Surrogate-model predictions

Within ML-r2SCAN+rVV10, hexagonal VB2 (10-11)/hexagonal NbB2 (11-20) is found to have a work per unit area to separate the interface into two free surfaces of 3.5 J/m^2.
P4132 Mo3Al2C(110) on Pmmn RuB2(110) was studied in ML-r2SCAN+rVV10, where its work per unit area to separate the interface into two free surfaces equals 4.1 J/m^2.
rhombohedral MoB2 (01-12)/L12 ScRh3 (111) was studied in ML-r2SCAN+rVV10, where its work per unit area to separate the interface into two free surfaces equals 4.1 J/m^2.
cubic SrHg (111)/hexagonal GaS (0001) was studied in ML-r2SCAN+rVV10 (remark: this method failed a lab check: work of separation), where its work per unit area to separate the interface into two free surfaces equals 0.7 J/m^2.
orthorhombic PtSi (011)/tetragonal Pd4S (100) was studied in ML-r2SCAN+rVV10, where its work per unit area to separate the interface into two free surfaces equals 3.7 J/m^2.
Pm-3m CuAu3(100) on Fm-3m Na2Se(110) was studied in ML-r2SCAN+rVV10 (remark: this method failed a lab check: work of separation), where its work per unit area to separate the interface into two free surfaces equals 1 J/m^2.
Pm-3n Nb3Ge(111) on I4/mcm Ni2B(110) was studied in ML-r2SCAN+rVV10, where its work per unit area to separate the interface into two free surfaces equals 5.3 J/m^2.
Within ML-r2SCAN+rVV10, cubic ZrO2 (111)/rhombohedral RbNdS2 (0001) is found to have a work per unit area to separate the interface into two free surfaces of 0.2 J/m^2.
Within ML-r2SCAN+rVV10, hexagonal Zr (10-11)/cubic NbRuSb (110) (remark: this method failed a lab check: work of separation) is found to have a work per unit area to separate the interface into two free surfaces of 3.5 J/m^2.
hexagonal NdGa2 (10-12)/tetragonal Cu2HgSiTe4 (110) was studied in ML-r2SCAN+rVV10 (remark: this method failed a lab check: work of separation), where its work per unit area to separate the interface into two free surfaces equals 1.8 J/m^2.
Within ML-r2SCAN+rVV10, F-43m CdSe(100) on Cmcm BaZnOS(010) is found to have a work per unit area to separate the interface into two free surfaces of 0.5 J/m^2.
a Zr (0001)/MoSi2 (001) stack was studied in ML-r2SCAN+rVV10 (remark: this method has passed no lab check, and failed one on pairs that react), where its reversible work per unit area to separate the interface into two free surfaces equals 4.2 J/m^2.
orthorhombic NbB (010)/trigonal SrMg2N2 (0001) was studied in ML-r2SCAN+rVV10 (remark: this method failed a lab check: work of separation), where its work per unit area to separate the interface into two free surfaces equals 2.1 J/m^2.
orthorhombic YGe3 (001)/hexagonal YGa2 (0001) was studied in ML-r2SCAN+rVV10, where its work per unit area to separate the interface into two free surfaces equals 2.9 J/m^2.
hexagonal TaB2 (10-11)/TaN (10-10) [P-6m2] was studied in ML-r2SCAN+rVV10, where its work per unit area to separate the interface into two free surfaces equals 2.3 J/m^2.
Within ML-r2SCAN+rVV10, C2/c Cu6Sn5(001) on Cmcm HfSi2(010) is found to have a work per unit area to separate the interface into two free surfaces of 2.6 J/m^2.
cubic Pd3Sn (111)/antiperovskite Ti3AlN (111) was studied in ML-r2SCAN+rVV10, where its work per unit area to separate the interface into two free surfaces equals 4.1 J/m^2.
Within ML-r2SCAN+rVV10, cubic MgPd (111)/cubic CdTe (111)B (remark: this method failed a lab check: work of separation) is found to have a work per unit area to separate the interface into two free surfaces of 1.7 J/m^2.
Within ML-r2SCAN+rVV10, cubic Laves phase PrPt2 (110)/trigonal Ta2C (0001) is found to have a work per unit area to separate the interface into two free surfaces of 4.3 J/m^2.
Within ML-r2SCAN+rVV10, hexagonal Pd2Si (10-10)/body-centered tetragonal In (101) is found to have a work per unit area to separate the interface into two free surfaces of 2 J/m^2.
hexagonal PtSn (10-11)/tetragonal Nb3B2 (100) was studied in ML-r2SCAN+rVV10, where its work per unit area to separate the interface into two free surfaces equals 3.9 J/m^2.
antifluorite Na2O (111)/cubic BAs (110) was studied in ML-r2SCAN+rVV10, where its work per unit area to separate the interface into two free surfaces equals 0.4 J/m^2.
Within ML-r2SCAN+rVV10, tetragonal Cr5B3 (101)/hexagonal NiAs (10-11) is found to have a work per unit area to separate the interface into two free surfaces of 3.8 J/m^2.
Within ML-r2SCAN+rVV10, tetragonal Nb3B2 (100)/zircon-type ZrSiO4 (100) (remark: this method failed a lab check: work of separation) is found to have a work per unit area to separate the interface into two free surfaces of 2.2 J/m^2.
Within ML-r2SCAN+rVV10, rhombohedral Ga2O3 (10-11)/orthorhombic BeSiN2 (010) is found to have a work per unit area to separate the interface into two free surfaces of 2.3 J/m^2.
wurtz-stannite Cu2CdSiSe4 (010)/trigonal MgBr2 (0001) was studied in ML-r2SCAN+rVV10, where its work per unit area to separate the interface into two free surfaces equals 0.2 J/m^2.
Within ML-r2SCAN+rVV10, tetragonal PbTiO3 (100)/tetragonal K2MgH4 (001) is found to have a work per unit area to separate the interface into two free surfaces of 1.7 J/m^2.
Within ML-r2SCAN+rVV10, CaCu5-type ThIr5 (0001)/tetragonal TaO2 (110) is found to have a work per unit area to separate the interface into two free surfaces of 3 J/m^2.
Within ML-r2SCAN+rVV10, hexagonal TlInS2 (0001)/cubic Si (111) is found to have a work per unit area to separate the interface into two free surfaces of 0.8 J/m^2.
Within ML-r2SCAN+rVV10, C15 HfMo2 (100)/orthorhombic YSi (001) is found to have a work per unit area to separate the interface into two free surfaces of 3.4 J/m^2.
hexagonal Zr5Al3C (10-10)/fcc Ag (100) was studied in ML-r2SCAN+rVV10, where its work per unit area to separate the interface into two free surfaces equals 2.8 J/m^2.
a Pb (001)/Mo5Si3 (101) stack was studied in ML-r2SCAN+rVV10 (remark: this method has passed no lab check, and failed one on pairs that react), where its reversible work per unit area to separate the interface into two free surfaces equals 1.9 J/m^2.